ML-DFT (r2SCAN) gives Ti4Ru3 (space group I4/mmm) a plasma frequency of 3.78 eV.